Estimated by a model fitted to DFT

ML-estimated HSE06 run on ferroelectric orthorhombic HfO2, W_Hf substitutional defect adjacent to a single Li interstitial finished: complex binding energy, W_Hf(+2) + Li_i(+1) → W_Hf–Li_i(+3) = 0.04 eV
ML-estimated HSE06 run on wurtzite GaN, single Cl interstitial next to a single Mg atom replacing Ga (remark: shallow levels aren't counted) finished: -1/-2 ionization level above the VBM = 3.04 eV
ML-predicted HSE06 run on rutile GeO2, Na occupying one Ge site immediately neighbouring a single As atom replacing O (remark: shallow levels aren't counted) finished: +5/+4 thermodynamic level (from VBM) = 0.53 eV
ML-predicted HSE06 run on α-Al2O3, nearest-neighbor pair of titanium substituting for aluminum and a Ta_Al substitution (remark: shallow levels aren't counted) finished: transition level above valence band (-1/-2) = 7.59 eV
ML-predicted HSE06 run on monoclinic ZrO2, nearest-neighbor pair of an extra, interstitial Li atom and Si on the Zr site finished: binding energy (positive if they attract) (Fermi level at the host's own trapped hole's level) = 0.22 eV
ML-predicted HSE06 run on bixbyite Y2O3, Mn interstitial directly beside N occupying one O site (remark: shallow levels aren't counted) finished: +1/0 charge-state transition energy above the VBM = 3.2 eV
ML-estimated HSE06 run on wurtzite AlN, As on Al's site next to W on Al's site (remark: shallow levels aren't counted) finished: transition level for +1/0 relative to the VBM = 3.84 eV
ML-estimated HSE06 run on diamond cubic Si (Fd-3m), Si atom at an interstitial site next to a Si atom at an interstitial site finished: binding energy when E_F lies at mid-gap = 3.29 eV
ML-estimated HSE06 run on alpha-quartz SiO2, Y on Si's site next to interstitial Fe finished: Fermi-level-dependent binding energy at mid-gap = 1.64 eV
estimated HSE06 run on cubic InP (F-43m), substitutional Ag on the In site adjacent to Lu at a site normally held by In finished: association energy for Ag_In(0) + Lu_In(0) → Ag_In–Lu_In(0) = 0.08 eV